A fitted model's guesses for possibly hypothetical materials (not calculations).

formula & space group & system & theory & remark & result \\
\hline
melt-quenched amorphous silicon aluminum oxynitride (Al/(Si+Al) = 0.3, N/(N+O) = 0.14) & - & - & an ML model of a learned potential & - & mass per unit volume 2.49 g cm⁻³ \\
melt-quenched amorphous Ti0.47Si0.39Ta0.14O2.07 & - & - & an ML model of a learned potential & - & mass per unit volume 3.70 g cm⁻³ \\
Rb2SbCl5 & P21/c & - & ML-r2SCAN+rVV10 & - & electron effective mass m* 1.92 m0 \\
Mg4Al16Se7S21 & F-43m & - & ML-r2SCAN+rVV10 & - & κL (avg., isotopically pure, 300 K, r2SCAN-BTE) 7.2 W/mK \\
AgGaO8W2 & P2/c, #13 & H interstitial defect (H_i), in the growth that favours it most & ML-r2SCAN with HSE06 band edges & further charges may be stable & defect formation enthalpy with the Fermi energy at midgap 0.78 eV \\
GaPd5Sr & P4/mmm, #123 & - & ML-r2SCAN & - & room-temperature resistivity 9.8 uOhm cm \\
AlGd3S7V(11-20) surface & P6_3, #173 & - & ML-r2SCAN+rVV10 & - & γ_surf 1.04 J/m^2 \\
Hf3CuMo21S50 & P-4 & - & ML-r2SCAN+D4 & - & estimated band gap Eg 0.00 eV \\
melt-quenched amorphous B0.61Mg0.25Al0.07Si0.07O1.41 & - & - & ML-r2SCAN+rVV10 & a learned potential made the glass & density (d) 2.32 g cm⁻³ \\
NbPt2Cu & I4/mmm & - & ML-r2SCAN & - & ωp 3.43 eV \\
Mg6O8Ti & Fm-3m, #225 & substitutional Li on the Mg site (LiMg), in the growth that favours it most & ML-r2SCAN with HSE06 band edges & further charges may be stable & defect formation enthalpy with the Fermi energy at midgap 0.08 eV \\
CaF2(111) deposited on CsCl(110), coincidence cell 3 & - & - & ML-r2SCAN+rVV10 & this method failed a lab check & interface separation energy 0.30 J/m^2 \\